Machine-learning estimates (not simulated directly)

| Crystal | Space group | Method | Plasma energy ħω_p [eV] |
|---|---|---|---|
| AlNiLa | Cmcm | ML-DFT-r2SCAN | 3.06 |
| MnNb3Ta2 | P63/mmc | ML-DFT-r2SCAN | 3.10 |
| Nb2TaLiN4 | Pmma | ML-DFT-r2SCAN | 1.70 |
| MoCrN2 | P21/m | ML-DFT-r2SCAN | 2.07 |